{"formula": "Ti3NbCuO8", "sg": "F-43m", "xc": "ML-r2SCAN+U", "remark": "without LO-TO splitting", "highest phonon wavenumber at q = 0 (without LO–TO splitting) [cm⁻¹]": 793}
{"formula": "Sm2Cu(SeO4)2(TeO3)2", "sg": "P-1, No. 2", "xc": "ML-HSE06 hybrid DFT", "electronic contribution to the dielectric constant": 3.39}